Provenance: each value below was estimated by a machine-learned model emulating the named method, and none was calculated or measured. Some random noise has been added.

The work of adhesion (energy per area to part the interface into relaxed surfaces, leaving the impurity where the energy is lower) that ML-r2SCAN+rVV10 assigns to the Ir(111)/B-ended aluminium diboride-type VB2(0001) interface after the addition of C at an areal density of 13.0 nm^-2 (remark: this method has passed no lab check, and failed one on pairs that react) is about 3.1 J/m².
At the ML-r2SCAN+rVV10 level, the film-substrate work of separation (including relaxation, with the impurity remaining on the surface where it is more stable) for Sr(001) on BaO-ended BaZrO3(001) (cubic perovskite structure) with C impurities at 5.3e14 cm⁻² where the two meet (remark: this method failed a lab check: a work of adhesion's change between two substrates) is 0.1 J/m².
If ML-r2SCAN+rVV10 is used for the In(101)/CeO2(111) (fluorite structure) junction incorporating 13.5 atoms/nm² of H (remark: this method failed a lab check: a work of adhesion's change between two substrates), the resulting interfacial work of separation is about 0.2 J/m².
The ML-r2SCAN value of the relaxed adhesion energy (work per area to split the interface, minimized over which surface keeps the impurity) for a film of Pt(001) on Li-ended LiAlO2(101) (γ-LiAlO2 structure) with an amount of P equivalent to 0.44 ML at the interface (remark: not checked against measurements) is about 0.78 J/m².
When the Ir(111)/B-type pentoxide-type Nb2O5(110) boundary decorated with an amount of S equivalent to 0.33 ML (remark: not checked against measurements) is treated with ML-r2SCAN, the interfacial work of separation is 0.10 J/m2.
The ML-r2SCAN prediction for the film-substrate work of separation (including relaxation, with the impurity remaining on the surface where it is more stable) of Ru(0001) in contact with OsO2(110) (rutile structure) across an interface containing 6.6 H atoms per square nanometre (remark: not checked against measurements) is about 1.2 J/m2.
For rock salt-type LiCl(110) coated with Pt(111), with B impurities at 5.5e14 cm⁻² at the boundary (remark: this method failed a lab check: a work of adhesion's change between two substrates), the work of separation after relaxation at the ML-r2SCAN+rVV10 level of theory is about 0.54 J/m².
For reference, the ML-r2SCAN+rVV10 work of separation after relaxation for Mo(110) on Ru-ended caesium chloride-type RuSi(111) with O at 6.8 atoms per nm² between them (remark: this method has passed no lab check, and failed one on pairs that react) is about 2.3 J/m².
The ML-r2SCAN relaxed work of separation (cost per unit area of detaching the film, with the impurity on the more favourable face) for the Ni(111)/corundum-type Ga2O3(0001) interface with 9.3 atoms of F per square nanometre (remark: not checked against measurements) is about 0.40 J/m2.
Note that the ML-r2SCAN+rVV10 work of separation after relaxation for Nb(110) in contact with HfSiO4(101) (zircon structure) across an interface containing 13.2 atoms of O per square nanometre (remark: this method failed a lab check: a work of adhesion's change between two substrates) is 1.49 J/m².
For baddeleyite-type ZrO2(-111) covered first with C at 10.1 atoms per nm² and then with Cu(001) (remark: this method failed a lab check: a work of adhesion's change between two substrates), ML-r2SCAN+rVV10 gives the relaxed work of separation (cost per unit area of detaching the film, with the impurity on the more favourable face) as 0.62 J/m2.
Going by ML-r2SCAN, the interfacial work of separation (both surfaces relaxed, impurity retained by the one that binds it more strongly) for baddeleyite-type ZrO2(-111) coated with CoAl(110), with 0.17 ML of B at the boundary (remark: not checked against measurements) should be 0.73 J/m2.
Within the ML-r2SCAN approximation, the relaxed film-substrate work of separation for a layer of Ag(111) on a substrate of Sr2TiO4(001) (K2NiF4 structure) with a sheet density of 6.7e14 Cl atoms per cm² sandwiched between them (remark: not checked against measurements) takes the value about 0.55 J/m².
With the ML-r2SCAN+rVV10 functional, the relaxed work of adhesion for Rh(111) in contact with LiF(001) (rock salt structure) across an interface containing 0.64 ML of B (remark: this method failed a lab check: a work of adhesion's change between two substrates) works out to 0.37 J/m2.
Here the work of separation for the W(110)/β-gallia-type Ga2O3(100) interface with 7.1 atoms of Mn per square nanometre (remark: this method failed a lab check: a work of adhesion's change between two substrates) is given by ML-r2SCAN+rVV10 as 2.3 J/m2.
The ML-r2SCAN+rVV10 data give the work of adhesion (energy per area to part the interface into relaxed surfaces, leaving the impurity where the energy is lower) for the In(101)-on-4H-type SiC(11-20) interface carrying a sheet density of 4.7e14 C atoms per cm² (remark: this method failed its lab check) as 1.42 J/m2.
The ML-r2SCAN+rVV10 result for the work of separation (relaxed, with the impurity staying on whichever surface gives the lower energy) of NiAl(110) bonded to TaN(11-20) (ε-TaN structure) with N impurities at 2.9e14 cm⁻² in between (remark: this method has passed no lab check, and failed one on pairs that react) is 1.6 J/m2.
